Surrogate-model predictions

ML-predicted r2SCAN+rVV10 gives Sr(001) deposited on Mo$_2$B(101) (remark: this method has passed no lab check, and failed one on pairs that react) an interfacial work of separation of 2.1 J/m².
ML-predicted r2SCAN+rVV10 gives Pnma FeB(001) on R3m KBrO3(11-20) (remark: this method failed a lab check: work of separation) an interfacial work of separation of 2.6 J/m².
ML-predicted r2SCAN+rVV10 predicts that Sr(111) on Zr-ended SrZrO3(010) (orthorhombic perovskite structure) (remark: this method failed a lab check: a work of adhesion's change between two substrates) has an interfacial work of separation of 1.2 J/m².
ML-predicted r2SCAN+rVV10 gives Pbca PdSe2(001) on P63mc InN(10-10) an interfacial work of separation of 0.8 J/m².
ML-predicted r2SCAN+rVV10 gives a hexagonal Mg(10-10)/cubic ZrO$_2$(111) stack (remark: this method failed a lab check: work of separation) an interfacial work of separation of 0.8 J/m².
ML-predicted r2SCAN+rVV10 predicts that a hexagonal Ru$_2$B$_3$(10-12)/Heusler Co$_2$FeGa(100) stack has an interfacial work of separation of 4.7 J/m².
ML-predicted r2SCAN+rVV10 gives R-3 SbI3(0001) on P-3m1 MgI2(0001) an interfacial work of separation of 0.2 J/m².
ML-predicted r2SCAN+rVV10 gives Ca(111) deposited on Li$_2$SiO$_3$(100) (remark: this method failed a lab check: a work of adhesion's change between two substrates) an interfacial work of separation of 0.6 J/m².
ML-predicted r2SCAN+rVV10 predicts that TiAl(101) deposited on HfN(110) (remark: this method has passed no lab check, and failed one on pairs that react) has an interfacial work of separation of 3.3 J/m².
ML-predicted r2SCAN+rVV10 predicts that I41/a BaWO4(101) on Pc Ag2ZnSiO4(010) has an interfacial work of separation of 0.8 J/m².
ML-predicted r2SCAN+rVV10 predicts that a cubic ScPdSb(110)/rhombohedral RbSmO$_2$(10-14) stack has an interfacial work of separation of 1 J/m².
ML-predicted r2SCAN+rVV10 predicts that a tetragonal HfH$_2$(112)/orthorhombic Zr$_3$AlN(021) stack has an interfacial work of separation of 2.7 J/m².
ML-predicted r2SCAN+rVV10 predicts that a cubic ZnS(110)/cubic BaZrO$_3$(110) stack has an interfacial work of separation of 1.1 J/m².
ML-predicted r2SCAN+rVV10 predicts that Pnnm Zr2Se(110) on Pm-3m LaZn(110) has an interfacial work of separation of 2 J/m².
ML-predicted r2SCAN+rVV10 predicts that a tetragonal AlInAs$_2$(001) [zincblende (100)]/orthorhombic CaZrO$_3$(010) stack has an interfacial work of separation of 1.2 J/m².
ML-predicted r2SCAN+rVV10 gives a fcc Al(110)/orthorhombic LaInO$_3$(110) stack (remark: this method failed a lab check: work of separation) an interfacial work of separation of 1.7 J/m².
ML-predicted r2SCAN+rVV10 gives a trigonal Ta$_2$C(0001)/WC-type ZrTe(10-10) stack an interfacial work of separation of 2.2 J/m².
ML-predicted r2SCAN+rVV10 gives I4/mcm Zr2Si(101) on P-62m Pt2Ge(10-10) an interfacial work of separation of 4.4 J/m².
ML-predicted r2SCAN+rVV10 gives a rock-salt NdTe(100)/fcc Th(100) stack an interfacial work of separation of 1.4 J/m².
ML-predicted r2SCAN+rVV10 predicts that an orthorhombic RuB$_2$(110)/fcc Ag(100) stack has an interfacial work of separation of 2.5 J/m².
ML-predicted r2SCAN+rVV10 predicts that Pd(001) deposited on ZnTiO$_3$(10−14) (remark: this method failed a lab check: a work of adhesion's change between two substrates) has an interfacial work of separation of 1.2 J/m².
ML-predicted r2SCAN+rVV10 predicts that an orthorhombic AuSn$_4$(001)/orthorhombic TiP$_2$S$_6$(100) stack (remark: this method failed a lab check: work of separation) has an interfacial work of separation of 0.3 J/m².
ML-predicted r2SCAN+rVV10 predicts that Ga(010) deposited on CaSnO$_3$(001) (remark: this method failed a lab check: a work of adhesion's change between two substrates) has an interfacial work of separation of 1.5 J/m².
ML-predicted r2SCAN+rVV10 gives a cubic HfRu(110)/orthorhombic Pd$_2$B(110) stack an interfacial work of separation of 3.6 J/m².